Read every value below as a machine-learned estimate of what the stated method would give, not as a calculation or measurement. Some random noise has been added.

The binding energy of the complex (neutral pair from neutral constituents, energy cost of separating the pair) for an arsenic–manganese defect pair (As_O–Mn_Si) in sinoite (disilicon dinitride oxide), according to ML-predicted DFT-HSE06, is about 2.2 eV.
In ML-predicted DFT-HSE06, the pair binding energy for neutral defects (positive means attraction) associated with interstitial C next to interstitial H in monoclinic ZrO2 (P21/c) is about 2.80 eV.
Here the binding energy (positive if they attract) (between neutral defects) for the Fe-H pair (Fe_i–H_i) in monoclinic IGZO (InGaZnO4) (P2/m, monoclinic, ordered mixed crystal) is given by ML-predicted DFT-HSE06 as 0.6 eV.
When a Sb–F defect pair (Sb_{O}–F_{O}) in α-quartz GeO2 is treated with ML-predicted DFT-HSE06, the E_bind (> 0 is attractive) for neutral defects is about 2.52 eV.
For interstitial lithium next to a cobalt dopant on a titanium site in anatase titanium(IV) oxide, ML-predicted DFT-HSE06 gives the pairing energy (positive if bound) for neutral defects as about 3.1 eV.
Going by ML-predicted DFT-HSE06, the defect-pair binding energy for a vacancy on the S sublattice adjacent to the In_W substitutional defect in monolayer WS2 (remark: all defects neutral) should be 1.41 eV.
Applied to a pair made of Pd at an interstitial site and H at an interstitial site in boron nitride (BN) (No. 216), ML-predicted DFT-HSE06 gives the binding energy Eb (neutral pair from neutral constituents, positive if bound) as 3.0 eV.
